Predictions of a model fitted to DFT for real and hypothetical materials (not simulated directly)

Compound	Space group	Case	Method	Defect formation energy [eV]
Ir6MoPd5 intermetallic	Cmmm	neutral Ir-site vacancy (VIr), Ir-rich	ML-DFT-PBEsol	1.26
Hf4Ti4Bi intermetallic	I4/mmm	neutral Bi-site vacancy (VBi), Bi-rich	ML-r2SCAN+rVV10	3.51
ThAl3B4Os4Pt9	P4/mmm	neutral B-site vacancy (VB), B-rich	ML-DFT (r2SCAN)	0.67
Ca4InSn3 intermetallic	Pmm2	neutral In-site vacancy (VIn), In-rich	ML-DFT (r2SCAN)	1.47